Output of a DFT surrogate (not simulated directly)

We ran ML-hybrid DFT (HSE06) on Cu₇Ga₆GdO₁₄ (R3̄) and found that its estimated bandgap energy is 2.6 eV.